ML estimates for real and hypothetical materials (not first-principles results):

- trigonal Sc2GePd5 (P3m1, trigonal): ML-r²SCAN interband contribution to ε_2 at 1 eV 28.1
- monoclinic Y4MnN5 (C2/m, monoclinic): ML-r²SCAN K 167 GPa